Estimated by a model fitted to DFT

We ran ML-estimated r²SCAN+rVV10 on an YGe3 (010) [Cmcm]/Sb2AsS2 (20-1) [C2/m] junction (remark: this method failed a lab check: work of separation) and found that its interface separation energy is 1.57 J/m2.
When a CuAu (001) [P4/mmm]/beryllium (0001) [P63/mmc] junction is calculated with ML-estimated r²SCAN+rVV10, the interface separation energy is 3.51 J/m2.
When an YZn (100) [Pm-3m]/Ta3Al2C (100) [P4132] junction is calculated with ML-estimated r²SCAN+rVV10, the interface separation energy is 3.58 J/m2.
When a Nb3B2 (100) [P4/mbm]/ruthenium aluminide (110) [Pm-3m] junction is calculated with ML-estimated r²SCAN+rVV10, the interface separation energy is 4.78 J/m2.
When P63/mmc MoTe2(0001) on P-3m1 SrZn2P2(0001) is calculated with ML-estimated r²SCAN+rVV10, the interface separation energy is 0.42 J/m2.
When a V2B3 (010) [Cmcm]/silver phosphate (100) [P-43n] junction is calculated with ML-estimated r²SCAN+rVV10 (remark: this method failed a lab check: work of separation), the interface separation energy is 3.18 J/m2.
We ran ML-estimated r²SCAN+rVV10 on P63/mmc Ti2InN(0001) on P21/c NdS2(100) (remark: this method failed a lab check: work of separation) and found that its interface separation energy is 2.61 J/m2.
We ran ML-estimated r²SCAN+rVV10 on an YPt3 (110) [Pm-3m]/magnesium orthogermanate (110) [Fd-3m] junction (remark: this method failed a lab check: work of separation) and found that its interface separation energy is 2.45 J/m2.
We ran ML-estimated r²SCAN+rVV10 on a tantalum hemicarbide (0001) [P-3m1]/Co2Al9 (101) [P21/c] junction and found that its interface separation energy is 4.48 J/m2.
When Sb(0001) on WSi-ended W5Si3(110) (W5Si3 structure) is calculated with ML-estimated r²SCAN+rVV10 (remark: this method has passed no lab check, and failed one on pairs that react), the work of interfacial separation per unit area is 2.21 J/m2.
When a hafnium disilicide (021) [Cmcm]/LaMg (110) [Pm-3m] junction is calculated with ML-estimated r²SCAN+rVV10, the interface separation energy is 2.48 J/m2.
When Cmcm BaCu4S3(010) on I4/mmm CsAuCl3(112) is calculated with ML-estimated r²SCAN+rVV10, the interface separation energy is 0.6 J/m2.